Properties predicted by machine learning for possibly hypothetical materials (not first-principles results)

With ML-r2SCAN, we obtain for the (130) facet of TaCr2C2 (Cmcm, no. 63) a WF of 4.17 eV.
Calculations on the (01-15) surface of BaIn2Sn2Sb2 (R-3m) with ML-r2SCAN yield a surface formation energy of 0.48 J/m2.
With ML-r2SCAN, we obtain for the (100) facet of La3MoO6 (P21/c, no. 14) a surface formation energy of 1.04 J/m2.
Calculations on Sr0.5Ca0.5TiO3/BaSn0.25Ti0.75O3 on CaZr0.75Ti0.25O3(001) with an ML model of a dielectric-dependent hybrid with spin–orbit coupling (remark: this method failed a lab check) yield a valence-band offset (Sr0.5Ca0.5TiO3 minus BaSn0.25Ti0.75O3) of 0.23 eV.
Calculations on CdInI5 (C2/c, no. 15) with ML-HSE06 yield a predicted energy band gap of 2.61 eV.
Calculations on amorphous SiO2/HfO2 with a mixed-oxide dipole layer (75% Ta, 25% U) with ML-r2SCAN (remark: a learned potential made the glass; this method failed a lab check; the HfO2 is largely crystalline) yield a change in threshold voltage of -0.274 V.
Calculations on monolayer Bi2Se3 on a TaC(100) electrode with ML-r2SCAN+rVV10 yield a work per unit area to rigidly separate the interface of 0.73 J/m2.
Calculations on the Cs2HgO2(001) (I4/mmm)/PdS(001) (P42/m) interface with ML-r2SCAN+rVV10 (remark: this method failed a lab check) yield an interfacial work of separation of 0.54 J/m2.
Calculations on Pt2Bi3Sb (P21, no. 4) with ML-HSE06 with spin-orbit coupling yield a predicted energy band gap of 0.00 eV.
Calculations on the interface of Ca0.5Pb0.5SnO3 with LaAl0.25Sc0.75O3 on a (001) SrTiO3 substrate with an ML model of a dielectric-dependent hybrid with spin–orbit coupling (remark: this method failed a lab check) yield a valence-band offset (Ca0.5Pb0.5SnO3 minus LaAl0.25Sc0.75O3) of 0.83 eV.
With ML-HSE06, we obtain for KMoO2F3 (Imma, no. 74) a predicted energy band gap of 5.11 eV.
With ML-r2SCAN+rVV10, we obtain for C4H12Br4PtS2 (P21/c, no. 14) an effective mass (holes) of 4.9 m0.
Calculations on Cu(001) on a HfGeO4(112) substrate with ML-r2SCAN+rVV10 with HSE06 band edges yield an electron injection barrier of 2.85 eV.
Calculations on melt-quenched amorphous As13S83Si4 with ML-HSE06 (remark: a learned potential made the glass) yield a predicted electronic band gap ignoring tail states of 3.07 eV.
With an ML model of the study of adsorption in HSE06 (starting from r2SCAN's structures), we obtain for the (0001) facet of SnGe5Si (R-3m, no. 166) an adsorption energy E_ads of O at the HSE06 level of 0.51 eV.
Calculations on TbMn6Ge6 (P6/mmm, no. 191) with ML-PBEsol yield a resistivity ρ at 300 K of 77 μΩ·cm.
With ML-r2SCAN, we obtain for melt-quenched amorphous Si0.86Sc0.14OxNy (N/(N+O) = 0.09) (remark: a learned potential made the glass) a predicted band gap including tail states of 3.79 eV.
With ML-r2SCAN+D3, we obtain for amorphous As30Al10Se60 (remark: a learned potential made the glass) a formation energy of -0.19 eV atom⁻¹.
Calculations on the (30-31) facet of LaPd2Pt3 (P6/mmm, no. 191) with ML-r2SCAN yield a WF of 4.30 eV.
Calculations on SiSbSe3 (R-3, no. 148) with ML-r2SCAN+rVV10 yield a bulk modulus B0 of 27.1 GPa.
With ML-r2SCAN+rVV10, we obtain for Sr6PtTe5 (C2/m, no. 12) (at a temperature of 300 K) an isotopically pure κph of 3.9 W/(m K).
Calculations on Ba3In7GeAu6 (R-3m, no. 166) with ML-r2SCAN yield a plasma energy of 3.72 eV.
With ML-r2SCAN, we obtain for amorphous Sb57Ta20La20Al3 oxide (remark: a learned potential made the glass) a formation energy of -2.39 eV atom⁻¹.
With ML-r2SCAN+rVV10, we obtain for Ag4Sn2Te5 (R-3m) a modulus of rigidity (G) of 11.3 GPa.